Surrogate-model predictions

formula & theory & remark & interfacial work of separation [J/m²] \\
\hline
hexagonal Dy(10-11) with a tetragonal Mn2Au(001) overlayer & surrogate r²SCAN+rVV10 & - & 2.96 \\
P63/mmc WB2(0001) on P63mc ZnS(0001)B & surrogate r²SCAN+rVV10 & this method failed a lab check: work of separation & 2.67 \\
Fm-3m Ir2P(111) on Pnma GdAlO3(110) & surrogate r²SCAN+rVV10 & this method failed a lab check: work of separation & 1.21 \\
P63/mmc VP(10-10) on P63/mmc Nb2AlC(0001) & surrogate r²SCAN+rVV10 & - & 4.02 \\
tetragonal Zr3Ge(100) with a cubic TiIr3(110) overlayer & surrogate r²SCAN+rVV10 & - & 5.54 \\
P-6m2 WC(10-10) on P6422 TaSi2(10-10) & surrogate r²SCAN+rVV10 & - & 3.79 \\
Pm-3m ScAl3(111) on P-3m1 SrMg2N2(0001) & surrogate r²SCAN+rVV10 & this method failed a lab check: work of separation & 1.2 \\
Fdd2 Y3Ge5(011) on Pm-3m TiIr3(110) & surrogate r²SCAN+rVV10 & - & 3.94 \\
cubic BaF2(110) with a tetragonal MoSi2(001) overlayer & surrogate r²SCAN+rVV10 & this method failed a lab check: work of separation & 0.7 \\
Sb(0001) in contact with ZrSi(210) & surrogate r²SCAN+rVV10 & this method has passed no lab check, and failed one on pairs that react & 1.09 \\
cubic pyrochlore Ca2Ta2O7(110) with a rutile-type RuO2(100) overlayer & surrogate r²SCAN+rVV10 & this method failed a lab check: work of separation & 0.94 \\
Pb(001) in contact with diamond-type C(111) & surrogate r²SCAN+rVV10 & this method failed its lab check & 0.52 \\
α-GaF3(0001) with a hexagonal SrAg5(0001) overlayer & surrogate r²SCAN+rVV10 & this method failed a lab check: work of separation & 2.16 \\
Pm-3m LaZn(100) on Im-3m W(100) & surrogate r²SCAN+rVV10 & - & 4 \\
R-3 BiI3(0001) on P-3m1 SrMg2N2(0001) & surrogate r²SCAN+rVV10 & - & 0.38 \\
Co(0001) in contact with Al-terminated Ti3AlC2(0001) & surrogate r²SCAN+rVV10 & this method has passed no lab check, and failed one on pairs that react & 3.82 \\
hexagonal Si3N4(10-10) with a hexagonal Tc(0001) overlayer & surrogate r²SCAN+rVV10 & this method failed a lab check: work of separation & 2.98 \\
Fm-3m NiSi2(110) on Cmcm HfSi2(021) & surrogate r²SCAN+rVV10 & - & 1.96 \\
V(110) on ZnO(10−10) (wurtzite structure) & surrogate r²SCAN+rVV10 & this method failed a lab check: a work of adhesion's change between two substrates & 2.7 \\
monoclinic MoO2(010) with a rutile-type IrO2(100) overlayer & surrogate r²SCAN+rVV10 & - & 1.17 \\
Pb(001) in contact with RhSi(001) & surrogate r²SCAN+rVV10 & this method has passed no lab check, and failed one on pairs that react & 1.44 \\
cubic Li2Se(111) with a hexagonal Ta2AlC(0001) overlayer & surrogate r²SCAN+rVV10 & this method failed a lab check: work of separation & 1.03 \\
orthorhombic CaAg(001) with a L12 ThRh3(100) overlayer & surrogate r²SCAN+rVV10 & - & 2.9 \\
Cmcm ZrSi2(021) on Fm-3m Co2MnGa(110) & surrogate r²SCAN+rVV10 & - & 3.42 \\